ML estimates (not simulated directly).

We ran ML-r2SCAN+U on ordered Cs0.5Rb0.5CoCl3 (space group No. 15) (absolute temperature 300 K) and found that its κL (isotopically pure) is 0.44 W/m·K.

When a NbGe2(10-10)/Ga2AsP(100) [zincblende (110)] junction is calculated with ML-r2SCAN+rVV10 (remark: this method failed a lab check), the interfacial work of separation is 1.63 J m⁻².

We ran ML-r²SCAN on the SnGe2As3(01-13) surface (space group No. 164) and found that its E_surf is 0.40 J m⁻².

We ran ML-r²SCAN on Ca on an InP(110) substrate and found that its γ_int is -3.26 J m⁻².